Cs6Tl2Sb2Pd3Se10 (Pmmn); ML-r²SCAN+rVV10; predicted least direct gap with spin-orbit coupling: 1.20 eV
Sr₄PTe₂Cl (I4/mmm); ML-r²SCAN+rVV10; distance to the next conduction band: 0.01 eV